# Machine-learning estimates for possibly hypothetical materials (not first-principles results)

LaBi3O6 (P6/mmm), neutral O vacancy, O-rich by ML-r²SCAN+U -> defect formation energy 3.01 eV